crystal  symmetry  method  electron band mass [m0]
Cu$_5$SbSe$_2$S$_3$Cl$_{14}$  P2$_1$/m  ML-r2SCAN+rVV10  5
BiCrGeO$_5$  P$\bar{1}$  ML-r2SCAN+U  1.1